ML-r²SCAN+rVV10 with HSE06 band edges gives the BaO(100)/PbZrO3(001) interface a valence band step from PbZrO3 to BaO of -0.1 eV.
ML-r²SCAN+rVV10 with HSE06 band edges predicts that the WO3(001)/MgI2(0001) interface has a valence band step from MgI2 to WO3 of -1.8 eV.